Properties predicted by machine learning for real and hypothetical materials.

GeS monolayer on a VTe2 electrode | ML-r2SCAN+rVV10 | unrelaxed work of separation 0.32 J/m²
a-(Ti0.45Zr0.35Hf0.2)O2 | ML-r2SCAN+rVV10 (remark: a learned potential made the glass) | Young's modulus 134 GPa
amorphous Ge34Si8Se58 | ML-r2SCAN+D3 (remark: a learned potential made the glass) | formation energy -0.22 eV/atom
C11H15NO4 (space group P21) | ML-r2SCAN | mean electron effective mass 7.9 electron masses
F-43m TiPtGe (100)/P4mm BaTiO3 (110) interface, fit 2 | ML-r2SCAN+rVV10 with HSE06 band edges | valence offset (film less substrate) 2.95 eV
Ti3SbC (310) surface (space group Pm-3m, no. 221) | ML-r2SCAN | work function 3.57 eV
Ta5C3N2 (space group R-3m) | ML-r2SCAN, quasi-harmonic to first order | mean linear thermal expansion at 300 K by r2SCAN 6.2 10⁻⁶/K
a-Na29.5Ga11.4In10.9O48.2 | ML-r2SCAN+rVV10 (remark: a learned potential made the glass) | density 4.35 g/cm³
Ga0.625Al0.375As/Ga0.75Al0.25P heterostructure, (110) orientation, at the in-plane lattice constant of AlP | ML-HSE06+SOC (remark: this method failed a lab check) | hole barrier from the first layer into the second 0.69 eV
BaSr2SiAg2Pd10 (space group F-43m, no. 216) | ML-r2SCAN | estimated band gap 0.00 eV
a-Zr30.1Ba4.9O65 | ML-r2SCAN with HSE06's shift (remark: a learned potential made the glass; this method failed a lab check) | estimated Tauc gap 5.17 eV
CaMg2Au (space group Cmcm, no. 63), neutral vacant Mg site, Mg-rich regime | ML-r2SCAN | formation energy 1.28 eV
tricalcium uranate (Ca3UO6) (space group P21/c, no. 14) | ML-r2SCAN | static dielectric constant 16.4
I-42d CuGaS2 (101)/P21/c ZnAs2 (010) interface | ML-r2SCAN+rVV10 with HSE06 band edges | valence offset (film less substrate) -0.69 eV
R-3m Bi3Se4 (0001)/P63/mmc BaNiO3 (10-10) | ML-r2SCAN+rVV10 (remark: this method failed a lab check) | work of separation 0.31 J/m²
FeMo3S4 (001) surface (space group P-1, no. 2), from the bulk band edges | ML-r2SCAN | ionization potential 5.01 eV